Please note that all values here are machine-learned estimates of the indicated method's results, not actual calculations or measurements. Some random noise has been added.

Entry for an added Na atom on top of the layer immediately neighbouring one Ni atom adsorbed on the sheet in monolayer MoTe2: surrogate HSE06 pair binding energy (energy of the isolated neutral defects minus that of the neutral pair) = 1.18 eV.
Our surrogate HSE06 estimate of the neutral-state binding energy for BAs (F-43m) with Mo at an interstitial site sitting right next to one Zr atom in an interstitial position is 1.70 eV.
We consider a complex of Be substituting for Si and an extra Zr atom between lattice sites at nearest-neighbour separation in SiO2, for which the surrogate HSE06 binding energy (neutral pair relative to its separate neutral parts, positive if bound) is 9.6 eV.
For BeO (P63mc) with Y substituting for Be sitting right next to As occupying one O site, the binding energy (energy released when two neutral defects form a neutral pair) expected from surrogate HSE06 is 4.2 eV.
The predicted pairwise binding energy for As at a site normally held by W and a single S adatom on neighbouring sites in monolayer WS2 (remark: all defects neutral), using surrogate HSE06, is 0.6 eV.
Surrogate HSE06 puts the binding energy (drop in energy from two distant neutral defects to one neutral pair) for interstitial Cu and one Cr atom in an interstitial position side by side in MgO (Fm-3m) at 1.95 eV.
Evaluating the neutral binding energy (referenced to the two isolated neutral defects, positive if pairing is favoured) for an interstitial Al atom with As at a site normally held by S as its nearest neighbour in ZnS with surrogate HSE06 gives 4.36 eV.
If surrogate HSE06 is used for the 1NN complex of one B atom in an interstitial position with Cr occupying one Ge site in GeO2 (P42/mnm) (remark: all defects neutral), the resulting pair binding energy is 2.84 eV.
[surrogate HSE06] The binding energy for an extra Ag atom between lattice sites and substitutional La on the In site side by side in bixbyite In2O3 (remark: all defects neutral) is -0.08 eV.
In the case of interstitial Mn directly beside an empty O lattice site in GeO2 (P42/mnm), the defect-pair binding energy (all species neutral, positive for attraction) from surrogate HSE06 is 2.19 eV.
For a single Hf vacancy and an extra Co atom between lattice sites side by side in monoclinic HfO2 (remark: all defects neutral), we find the surrogate HSE06 defect-pair binding energy to be 8.7 eV.
According to surrogate HSE06, the defect-pair binding energy for P occupying one O site paired with Li at a site normally held by La at nearest-neighbour distance in rhombohedral LaAlO3 (remark: all defects neutral) equals 2.59 eV.
For the nearest-neighbour pair of an adsorbed Au atom and Se on the S sublattice in monolayer MoS2, we find the surrogate HSE06 pair stabilization energy (energy saved by combining two neutral defects into a neutral complex) to be 0.1 eV.
Q: What is the surrogate HSE06 pair stabilization energy (energy saved by combining two neutral defects into a neutral complex) for Hf occupying one Te site paired with Sb at a site normally held by Mo at nearest-neighbour distance in monolayer MoTe2? A: 2.0 eV.
Our surrogate HSE06 estimate of the pairwise binding energy for the 1NN complex of interstitial Co with a single P atom replacing O in MgO (remark: all defects neutral) is 5.6 eV.
For a system consisting of cubic BN with the O-on-N substitution sitting right next to the Pt_B substitutional defect, the surrogate HSE06 complex binding energy (sum of the two neutral formation energies minus that of the neutral pair) is 1.32 eV.
